Surrogate-model predictions

| Crystal | Method | Remark | Result |
|---|---|---|---|
| tetragonal NbRu(111)/orthorhombic Nb5B6(010) interface | estimated r2SCAN+rVV10 | - | ideal work of separation (W_sep) 5.14 J m-2 |
| Im-3m Li(100) on Fmmm Cs2P3(100) | estimated r2SCAN+rVV10 | this method failed a lab check: work of separation | ideal work of separation (W_sep) 0.45 J m-2 |
| Pbam Pb3O4(110) on R-3m Bi2Se3(0001) | estimated r2SCAN+rVV10 | - | ideal work of separation (W_sep) 0.27 J m-2 |
| tetragonal molybdenum monoboride (001)/hexagonal dysprosium(0001) interface | estimated r2SCAN+rVV10 | - | ideal work of separation (W_sep) 3.72 J m-2 |
| orthorhombic FeAl3Si2(001)/cubic lead selenide (110) interface | estimated r2SCAN+rVV10 | this method failed a lab check: work of separation | ideal work of separation (W_sep) 1.24 J m-2 |
| trigonal tantalum hemicarbide (01-11)/body-centered cubic sodium(110) interface | estimated r2SCAN+rVV10 | - | ideal work of separation (W_sep) 1.37 J m-2 |
| Pmmn RuB2(100) on Im-3m Nb(110) | estimated r2SCAN+rVV10 | - | ideal work of separation (W_sep) 5.01 J m-2 |
| trigonal silver subfluoride (01-11)/cubic iron monosilicide (100) interface | estimated r2SCAN+rVV10 | this method failed a lab check: work of separation | ideal work of separation (W_sep) 2.13 J m-2 |
| Cmcm HfSi2(010) on R-3m Ti5Al2C3(0001) | estimated r2SCAN+rVV10 | - | ideal work of separation (W_sep) 5.14 J m-2 |
| cubic yttrium antimonide (100)/tetragonal Cs2HgO2(001) interface | estimated r2SCAN+rVV10 | this method failed a lab check: work of separation | ideal work of separation (W_sep) 0.29 J m-2 |
| cubic potassium chloride (100)/tetragonal strontium peroxide (001) interface | estimated r2SCAN+rVV10 | - | ideal work of separation (W_sep) 0.33 J m-2 |
| orthorhombic zirconium digermanide (010)/orthorhombic bismuth oxysulfide (021) interface | estimated r2SCAN+rVV10 | this method failed a lab check: work of separation | ideal work of separation (W_sep) 1.55 J m-2 |
| Al3Sc(111) bonded to 4H-structured silicon carbide (10−10) | estimated r2SCAN+rVV10 | this method failed its lab check | separation work 2.98 J m-2 |
| hexagonal Ti2InN(10-10)/zircon-type hafnium silicate (110) interface | estimated r2SCAN+rVV10 | this method failed a lab check: work of separation | ideal work of separation (W_sep) 0.94 J m-2 |
| Fm-3m Ir(110) on P4mm BaTiO3(100) | estimated r2SCAN+rVV10 | this method failed a lab check: work of separation | ideal work of separation (W_sep) 2.23 J m-2 |
| silver(111) bonded to lanthanum oxychloride (001) | estimated r2SCAN+rVV10 | this method failed a lab check: a work of adhesion's change between two substrates | separation work 0.44 J m-2 |
| β-Co(110)/orthorhombic scandium aluminate (100) interface | estimated r2SCAN+rVV10 | this method failed a lab check: work of separation | ideal work of separation (W_sep) 1.97 J m-2 |
| orthorhombic titanium digermanide (111)/tin selenide (111) [Cmcm] interface | estimated r2SCAN+rVV10 | this method failed a lab check: work of separation | ideal work of separation (W_sep) 0.76 J m-2 |
| tetragonal ditantalum boride (001)/tetragonal lead titanate (100) interface | estimated r2SCAN+rVV10 | this method failed a lab check: work of separation | ideal work of separation (W_sep) 3.3 J m-2 |
| orthorhombic yttrium monosilicide (111)/chalcopyrite CuBS2(110) interface | estimated r2SCAN+rVV10 | this method failed a lab check: work of separation | ideal work of separation (W_sep) 1.43 J m-2 |
| α-Al(100)/tetragonal barium tungstate (101) interface | estimated r2SCAN+rVV10 | this method failed a lab check: work of separation | ideal work of separation (W_sep) 0.53 J m-2 |
| face-centered cubic nickel(100)/orthorhombic lead chloride (001) interface | estimated r2SCAN+rVV10 | this method failed a lab check: work of separation | ideal work of separation (W_sep) 1.13 J m-2 |
| fcc copper(111)/orthorhombic potassium sulfate (001) interface | estimated r2SCAN+rVV10 | this method failed a lab check: work of separation | ideal work of separation (W_sep) 0.32 J m-2 |
| orthorhombic YGe3(021)/cubic silicon(110) interface | estimated r2SCAN+rVV10 | this method failed a lab check: work of separation | ideal work of separation (W_sep) 2.05 J m-2 |
| Fm-3m ErSb(100) on Pnma IrSi(101) | estimated r2SCAN+rVV10 | - | ideal work of separation (W_sep) 1.77 J m-2 |
| trigonal dititanium oxide (01-11)/monoclinic Nb2Se(100) interface | estimated r2SCAN+rVV10 | - | ideal work of separation (W_sep) 2.42 J m-2 |
| platinum(001) bonded to niobium monoboride (111) | estimated r2SCAN+rVV10 | this method has passed no lab check, and failed one on pairs that react | separation work 5.5 J m-2 |
| cubic aluminum antimonide (110)/rhombohedral lanthanum aluminate (10-14) interface | estimated r2SCAN+rVV10 | - | ideal work of separation (W_sep) 1.36 J m-2 |
| cubic Co2MnSi(111)/monoclinic PbTi3O7(101) interface | estimated r2SCAN+rVV10 | this method failed a lab check: work of separation | ideal work of separation (W_sep) 1.7 J m-2 |
| scandium(0001) bonded to rutile-structured germanium dioxide (110) | estimated r2SCAN+rVV10 | this method failed a lab check: a work of adhesion's change between two substrates | separation work 3.59 J m-2 |
| cubic ZrRh3(111)/hexagonal holmium(0001) interface | estimated r2SCAN+rVV10 | - | ideal work of separation (W_sep) 3.98 J m-2 |
| Pnma TiSi(110) on P63/mmc La(0001) | estimated r2SCAN+rVV10 | - | ideal work of separation (W_sep) 2.44 J m-2 |